a-SiO2/a-HfO2 (oxide layer: 75% U + 25% Pm) by ML-r²SCAN (remark: a learned potential made the glass; this method failed a lab check; the HfO2 is largely crystalline) → Vth change -0.233 V